Surrogate-model predictions

Within ML-HSE06, sulfur on the oxygen site adjacent to tantalum on the hafnium site in ferroelectric orthorhombic HfO2 (remark: shallow levels aren't counted) is found to have a transition level above valence band (-4/-5) of 5.71 eV.